Estimates, from a fitted model

# ML-estimated modulus of elasticity [GPa]; ML-estimated bulk modulus B [GPa]; ML-estimated heat conductivity [W m⁻¹ K⁻¹]; ML-estimated enthalpy of formation [eV/at.]; ML-estimated modulus of rigidity [GPa]
Ti5.04Si2.44Al0.5096Pt0.0104: 230 140 9.5 -0.73 90
Hf0.13Zr0.87N: 390 230 62 -1.94 160
H3C5SnN3: 18 12 2.22 0.24 7.3
C3 Fe1 Nb4: 310 250 21.2 -0.54 120
HfCu0.58Si1.42: 230 150 18.5 -0.65 90
Nd1 O6 Pb2 Ru1: 110 110 1.34 -1.83 43
Hf0.11Nb0.89B2: 532 290 77 -0.77 220
Ag1 Si2: 100 90 10.7 0.09 37